# Estimates from a network trained on simulations for real and hypothetical materials

We ran an ML model of a learned potential on amorphous Te34S66 and found that its ρ is 3.63 g/cm3. We ran an ML model of a learned potential on non-crystalline Ta₂O₅/Sc₂O₃-doped SiO₂ (7.8 mol% Ta₂O₅ and 3.3 mol% Sc₂O₃) and found that its ρ is 2.93 g/cm3. We ran an ML model of a learned potential on non-crystalline Ge₆₃S₂₁Ga₁₁Sb₅ and found that its ρ is 4.53 g/cm3. When non-crystalline Se₇₅Ge₁₇Al₈ is calculated with an ML model of a learned potential, the ρ is 3.90 g/cm3. When non-crystalline Te₅₇As₂₆Sb₁₇ is calculated with an ML model of a learned potential, the ρ is 5.72 g/cm3. We ran an ML model of a learned potential on non-crystalline Se₇₀Ge₁₇As₁₃ and found that its ρ is 4.01 g/cm3. When amorphous Si57Ta43 oxide is calculated with an ML model of a learned potential, the ρ is 4.20 g/cm3. When non-crystalline SiO₂-TiO₂ (27 mol% TiO₂, balance SiO₂) is calculated with an ML model of a learned potential, the ρ is 2.48 g/cm3. When non-crystalline Si₀.₈Ti₀.₂ON₀.₆₇ is calculated with an ML model of a learned potential, the ρ is 2.85 g/cm3. We ran an ML model of a learned potential on non-crystalline S₄₈Si₂₃Se₁₇Ge₁₂ and found that its ρ is 2.26 g/cm3. When non-crystalline La₂O₃-Al₂O₃-SiO₂-MgO (molar ratio 35.2:28.7:23:13.1) is calculated with an ML model of a learned potential, the ρ is 4.55 g/cm3. When amorphous Sc56Si39Y5 oxide is calculated with an ML model of a learned potential, the ρ is 3.30 g/cm3. We ran an ML model of a learned potential on non-crystalline Ga₂O₃-TiO₂ (molar ratio 41.8:58.2) and found that its ρ is 4.35 g/cm3. When non-crystalline Ga₀.₆₅Sc₀.₃₅O₁.₀₄N₀.₃₁ is calculated with an ML model of a learned potential, the ρ is 4.24 g/cm3. We ran an ML model of a learned potential on non-crystalline SiO₂-Ta₂O₅-La₂O₃ (molar ratio 82.4:15.9:1.8) and found that its ρ is 3.62 g/cm3. We ran an ML model of a learned potential on non-crystalline SiO₂-Al₂O₃-Y₂O₃ (molar ratio 82.4:14.7:2.9) and found that its ρ is 2.43 g/cm3. We ran an ML model of a learned potential on non-crystalline Si₀.₅₃Y₀.₃₈Al₀.₀₉O₁.₄₇N₀.₂ and found that its ρ is 3.63 g/cm3. We ran an ML model of a learned potential on non-crystalline Se₄₉S₂₃Sb₁₇As₁₁ and found that its ρ is 4.27 g/cm3. We ran an ML model of a learned potential on non-crystalline GeO₂-Y₂O₃ (molar ratio 79.5:20.5) and found that its ρ is 4.17 g/cm3. We ran an ML model of a learned potential on amorphous Sb51La32Y17 oxynitride with 28% N and found that its ρ is 5.43 g/cm3. When amorphous Sr30Al27Si26Ti17 oxynitride with 25% N is calculated with an ML model of a learned potential, the ρ is 3.53 g/cm3. We ran an ML model of a learned potential on non-crystalline Si₀.₄₃Ta₀.₃La₀.₂₇O₁.₅₉N₀.₂₈ and found that its ρ is 5.38 g/cm3. When non-crystalline MgO-SiO₂-Al₂O₃ (molar ratio 41.7:39.3:19) is calculated with an ML model of a learned potential, the ρ is 2.67 g/cm3. When non-crystalline Al₂O₃-doped MgO (13.6 mol% Al₂O₃) is calculated with an ML model of a learned potential, the ρ is 2.92 g/cm3.